Estimates for ideal, clean interfaces

crystal & functional & remark & result \\
\hline
cubic RuAl (111)/cubic SrTl (110) junction & estimated r2SCAN+rVV10 & - & ideal work of separation (W$_{sep}$) 2.64 J/m2 \\
cubic HfPdSn (100)/cubic NaI (100) junction & estimated r2SCAN+rVV10 & - & ideal work of separation (W$_{sep}$) 0.96 J/m2 \\
Fm-3m CoSi2(111) on F-43m YNiBi(100) & estimated r2SCAN+rVV10 & this method failed a lab check: work of separation & ideal work of separation (W$_{sep}$) 2.4 J/m2 \\
Nb (110) on TiC (110) & estimated r2SCAN+rVV10 & this method has passed no lab check, and failed one on pairs that react & separation work 4.99 J/m2 \\
P63/mmc Tc(10-10) on C2/c BiO2(100) & estimated r2SCAN+rVV10 & this method failed a lab check: work of separation & ideal work of separation (W$_{sep}$) 2.59 J/m2 \\
Bi (0001) on NbC (110) & estimated r2SCAN+rVV10 & this method has passed no lab check, and failed one on pairs that react & separation work 1.24 J/m2 \\
Au (001) on TaB (111) & estimated r2SCAN+rVV10 & this method has passed no lab check, and failed one on pairs that react & separation work 3.3 J/m2 \\
cubic Ti$_{3}$InN (100)/orthorhombic Ca$_{2}$Ge (100) junction & estimated r2SCAN+rVV10 & this method failed a lab check: work of separation & ideal work of separation (W$_{sep}$) 2.14 J/m2 \\
Pnma TiSi(110) on Pm-3m Sr3SnO(110) & estimated r2SCAN+rVV10 & - & ideal work of separation (W$_{sep}$) 1.55 J/m2 \\
hexagonal WC (10-11)/cubic Si (100) junction & estimated r2SCAN+rVV10 & this method failed a lab check: work of separation & ideal work of separation (W$_{sep}$) 3.53 J/m2 \\
P4/mcc NbTe4(100) on Pm-3m TiTc(110) & estimated r2SCAN+rVV10 & - & ideal work of separation (W$_{sep}$) 1.93 J/m2 \\
tetragonal Ba$_{2}$SnO$_{4}$ (001)/tetragonal AlInP$_{2}$ (001) [zincblende (100)] junction & estimated r2SCAN+rVV10 & - & ideal work of separation (W$_{sep}$) 0.99 J/m2 \\